| compound | space group | functional | shear modulus [GPa] |
|---|---|---|---|
| monoclinic EuH2I2O2Sr | Cm | ML-r2SCAN+U | 12.3 |